Surrogate-model predictions for possibly hypothetical materials:

orthorhombic TlCaVO4(011) surface (Pnma) by ML-r²SCAN => surface energy 0.46 J/m²
cubic Cu3In4(211) surface (Ia-3d) by ML-r²SCAN => surface energy 0.73 J/m²